# Machine-learning estimates for possibly hypothetical materials (not first-principles results)

ML-r2SCAN+rVV10 predicts that InTlNaRbTe₂I₂ in #1 has a hole effective mass of 1.39 mₑ.

ML-r2SCAN+rVV10 predicts that C12H4F4I2N2 in P-1 has a hole effective mass of 4.2 mₑ.